However they are worded, all statements below give machine-learned estimates of the named method's results, not calculations or measurements. Some random noise has been added.

What does ML-predicted hybrid DFT (HSE06) give for the neutral-interstitial binding energy of an interstitial F atom bound to a vacancy whose nearest neighbours include four C in Ge (germanium)? about 2.05 eV.
The predicted total cluster binding energy for a single SeGeV defect in silicon (remark: all defects neutral), using ML-predicted hybrid DFT (HSE06), is about 3.2 eV.
This section concerns Li on Ge's site next to interstitial Li in zinc-blende SiGe (F-43m, an ordered alloy), whose binding energy (positive if they attract) (between neutral defects) in ML-predicted hybrid DFT (HSE06) is 1.9 eV.
If ML-predicted hybrid DFT (HSE06) is used for diamond cubic Si (Fd-3m) containing the Zn interstitial attached to a vacancy with three C on neighbouring lattice sites, the resulting interstitial trapping energy (energy before capture minus energy after, neutral charge states throughout) is about 5.1 eV.
At the ML-predicted hybrid DFT (HSE06) level, the binding energy E_b (neutral defects, energy cost of separating the pair) for substitutional vanadium adjacent to a Ti interstitial in germanium (Ge) is 2.0 eV.
The E_bind (positive means attraction) for neutral pair from neutral constituents for the (H_Ge–Se_Ge) defect complex in zinc-blende SiGe (an ordered alloy), according to ML-predicted hybrid DFT (HSE06), is 2.1 eV.
We report the ML-predicted hybrid DFT (HSE06) complex binding energy for neutral defects (positive = bound) for the Fe-As pair (FeGe–AsGe) in zinc blende Si0.5Ge0.5 (F-43m, cubic, alloy in an ordered configuration) as 1.59 eV.
The entry for a complex of a substitutional barium impurity and a substitutional barium impurity in Si-I records the ML-predicted hybrid DFT (HSE06) binding energy E_b (neutral pair from neutral constituents, positive = bound) as 2.16 eV.
The ML-predicted hybrid DFT (HSE06) number for the binding energy (positive if they attract) (between neutral defects) of the V_Si–Mo_i complex in diamond cubic Si (Fd-3m) is 3.1 eV.
We consider diamond-cubic germanium (#227) containing an interstitial Fe atom attached to a vacant site bordered by one Te in substitutional positions (remark: all defects neutral), for which the ML-predicted hybrid DFT (HSE06) binding energy of the added interstitial is 3.0 eV.
Turning to the Re-Sb pair (Re_{Ge}–Sb_{Ge}) in diamond-cubic germanium (Fd-3m), the ML-predicted hybrid DFT (HSE06) pairing energy (positive if bound) for neutral defects amounts to about 1.1 eV.
In the ML-predicted hybrid DFT (HSE06) description of one Ni atom in an interstitial position added to the dopant-decorated vacancy Se3V in α-germanium (remark: all defects neutral), the binding energy of the added interstitial is 1.60 eV.
Note on the oxygen–nickel complex (Oᵢ–Niᵢ) in silicon: pair binding energy for neutral defects (positive if bound) with ML-predicted hybrid DFT (HSE06) is 0.4 eV.
With exchange and correlation described by ML-predicted hybrid DFT (HSE06), the pairing energy (neutral defects, > 0 is attractive) for the Ag–Ni complex (Ag<sub>i</sub>–Ni<sub>i</sub>) in diamond-cubic germanium is about 0.5 eV.
Here the binding energy of the complex (neutral defects, > 0 is attractive) for the Zn-Al pair (Zn_Si–Al_Si) in diamond cubic Si is given by ML-predicted hybrid DFT (HSE06) as 0.69 eV.
The entry for the tantalum–ruthenium complex (Ta$_{Ge}$–Ru$_{i}$) in zinc-blende SiGe (an ordered alloy) records the ML-predicted hybrid DFT (HSE06) complex binding energy (positive = bound) for neutral pair from neutral constituents as 1.5 eV.
Entry for a vacancy with four P on neighbouring lattice sites in diamond-cubic Ge (Fd-3m) with an interstitial W atom attached: ML-predicted hybrid DFT (HSE06) interstitial trapping energy (energy before capture minus energy after, neutral charge states throughout) = 3.24 eV.
